Estimates from a network trained on simulations for known or invented materials

1. amorphous La67Hf23Zr10 oxide: ML-r2SCAN+rVV10 (remark: a learned potential made the glass) density ρ 6.85 g/cm^3
2. PbZrO₃ (001)/Ba₂ZnSb₂ (110) heterojunction: ML-r2SCAN+rVV10 with HSE06 band edges valence band offset (PbZrO₃ relative to Ba₂ZnSb₂) -3.08 eV
3. monoclinic SrNiP₂O₈(1 0 1) (C2/m, no. 12), from the bulk band edges: ML-r2SCAN+U valence band maximum below the vacuum level 7.70 eV
4. Pt, dilute solid solution of gallium: ML-r2SCAN solution energy relative to the elemental solute -1.84 eV